# Values estimated by a neural network for real and hypothetical materials

[ML-DFT (r2SCAN)] RuIr2Sn7 (Fmm2): crystal binding energy relative to isolated atoms = 4.55 eV per atom
[ML-DFT (r2SCAN)] PaNbO₅ (C2/c): crystal binding energy relative to isolated atoms = 7.21 eV per atom
[ML-r²SCAN+rVV10] C₁₃H₁₆ClPr₃O₂S (P1̄): crystal binding energy relative to isolated atoms = 5.05 eV per atom
[ML-DFT (r2SCAN)] AlSnTe3Pd8 (Pmmm): crystal binding energy relative to isolated atoms = 4.05 eV per atom
[ML-DFT (r2SCAN)] MoMn₅Co₆ (Immm): crystal binding energy relative to isolated atoms = 4.30 eV per atom
[ML-DFT (r2SCAN)] SiRe₂O₆ (P4₂/mnm): crystal binding energy relative to isolated atoms = 6.13 eV per atom
[ML-DFT (r2SCAN)] HfAl₂Si (I4̄m2): crystal binding energy relative to isolated atoms = 4.98 eV per atom
[ML-DFT (r2SCAN)] CaRuVO₆ (P312): crystal binding energy relative to isolated atoms = 5.54 eV per atom
[ML-DFT (r2SCAN)] LaPuS₃ (P1̄): crystal binding energy relative to isolated atoms = 5.53 eV per atom
[ML-DFT (r2SCAN)] SrPbF₆ (R3̄m): crystal binding energy relative to isolated atoms = 4.08 eV per atom
[ML-DFT (r2SCAN)] Sr₆Ir₅O₁₆ (Cmce): crystal binding energy relative to isolated atoms = 5.34 eV per atom
[ML-DFT (r2SCAN)] La₄CoCr (P1̄): crystal binding energy relative to isolated atoms = 3.92 eV per atom
[ML-r²SCAN+rVV10] Fr₂NaSb (Cmcm): crystal binding energy relative to isolated atoms = 1.96 eV per atom
[ML-DFT (r2SCAN)] Y2OIr3 (P63/mmc): crystal binding energy relative to isolated atoms = 6.83 eV per atom
[ML-r²SCAN+rVV10] YOF (P63mc): crystal binding energy relative to isolated atoms = 6.85 eV per atom
[ML-DFT (r2SCAN)] H2NiZn (Fm-3m): crystal binding energy relative to isolated atoms = 2.70 eV per atom